Estimates, from a fitted model

Columns: ML-estimated ionization energy [eV]; ML-estimated bulk modulus K [GPa]; ML-estimated Young's modulus E [GPa]; ML-estimated melting point T_m [K]; ML-estimated volume per atom [Å^3]
Na₆Sb₂Pd₃Se₆S₃, 4.9, 28.2, 32.0, 860, 23.9
Sn₂Te₃Se₂, 5.2, 24.1, 31.7, 815, 31.0
NiInSe₃, 5.7, 50.1, 58, 1097, 21.7
Na₂CsP, 2.0, 20.6, 22.6, 864, 29.2
SnH₅CI₃P₂, 5.5, 10.3, 13.6, 490, 22.5
CLiNS, 7.6, 14.8, 18.6, 554, 17.72
CH₆NGeI₃, 5.5, 10.7, 14.1, 493, 19.19
GeCl₂, 7.2, 19.2, 22.8, 415, 26.0
Al₂AsN, 5.6, 121, 157, 1919, 15.45
Hg₃CdC₆Se₆N₆Cl₂, 6.8, 14.3, 17.8, 543, 22.8
ZrO₁.₂Te₀.₈, 5.6, 57, 86, 1855, 18.69